Estimated by a model fitted to DFT

the cubic Cu(111)/tetragonal Ta4N5(001) interface was studied in surrogate r2SCAN+rVV10, where its separation work equals 1.99 J m⁻².